# A fitted model's guesses for real and hypothetical materials (not simulated directly)

We ran ML-DFT (r2SCAN) on the (0001) surface of ZrNb8 (P63/mcm) and found that its oxygen adsorption energy calculated with the r²SCAN functional is -2.81 eV.

We ran ML-RPBE on the (01-18) surface of CuZnFe4O8 (R3m) and found that its adsorption energy of CO calculated with the RPBE functional is -0.67 eV.

When the (211) surface of Mg6TaPd9 (P4/mmm) is calculated with ML-RPBE, the adsorption energy of OH calculated with the RPBE functional is -1.37 eV.

When the (321) surface of magnesium iridium silicide (Mg4Ir7Si6) (Im-3m) is calculated with ML-RPBE, the E_ads(H) from RPBE is -0.59 eV.